Machine-learning estimates, not calculations

We ran ML-HSE06 on a W_Hf-Cr_i pair in monoclinic hafnium oxide and found that its pair binding energy for (W_Hf-Cr_i)[+2] formed from W_Hf[+1] + Cr_i[+1] (> 0 is attractive) is 0.31 eV.